{"compound": "bilayer NbCdTe2", "method": "ML-r2SCAN+rVV10", "remark": "this method failed a lab check", "work of separation [J m-2]": 0.384}
{"compound": "TbHg(110)/MgGeAs2(100) stack", "method": "ML-r2SCAN+rVV10 with HSE06 band edges", "remark": "this method failed a lab check; 4f levels left out", "n-type Schottky barrier [eV]": 0.65}
{"compound": "PbCu on amorphous Al2O3", "method": "ML-DFT-r2SCAN", "remark": "a learned potential made the glass", "unrelaxed W_sep [J m-2]": 0.21}
{"compound": "NaBaSnReO6", "space_group": "P4/nmm, no. 129", "method": "ML-DFT-HSE06", "estimated energy band gap [eV]": 0.81}
{"compound": "MnRhAs2", "space_group": "P-3m1, no. 164", "system": "Rh vacancy hopping, path: the easiest", "method": "ML-r2SCAN on a learned potential's paths", "diffusion energy barrier [eV]": 1.61}
{"compound": "Mg2Y contact on AlAs(001)", "method": "ML-r2SCAN with HSE06 band edges", "remark": "this method failed a lab check", "n-type Schottky barrier [eV]": 0.47}
{"compound": "Hg2V4O9", "space_group": "C2/c, no. 15", "method": "ML-r2SCAN+U", "estimated energy band gap [eV]": 0.41}
{"compound": "SmAgTe2 (001)", "space_group": "Pnma, no. 62", "method": "an ML model of the study of adsorption in HSE06 (starting from r2SCAN+rVV10's structures)", "E_ads(S) from HSE06 [eV]": 0.19}